Machine-learning estimates, not calculations

With surrogate r²SCAN, we obtain for Te migration by the vacancy mechanism in ZrO2 (space group P21/c) (monoclinic, on O's site, paired with a vacancy of O, charge +2) a migration barrier of 2.79 eV.
With ML-estimated r²SCAN, we obtain for Siᵢ diffusion in rhombohedral lithium tantalate (charge state 0) a migration barrier of 0.96 eV.
With ML-r²SCAN, we obtain for Mgᵢ diffusion in 4H-silicon carbide (charge state +2) a migration barrier of 2.46 eV.
Calculations on Gaᵢ diffusion in zinc-blende ZnSe (charge state +1) with ML-estimated r²SCAN yield a migration barrier of 0.91 eV.
Calculations on Cᵢ diffusion in wurtzite zinc oxide (charge state 0) with estimated HSE06 yield a migration barrier of 1.69 eV.
Calculations on diffusion of boron-site tantalum via boron vacancies in zinc-blende boron arsenide (charge state +2) with estimated r²SCAN yield a migration barrier of 3.76 eV.
Calculations on Brᵢ diffusion in bulk 2H-tungsten diselenide (charge state -1) with ML-r²SCAN yield a migration barrier of 1.12 eV.
Calculations on Geᵢ diffusion in zircon-type ZrSiO₄ (charge state 0) with ML-predicted HSE06 yield a migration barrier of 0.39 eV.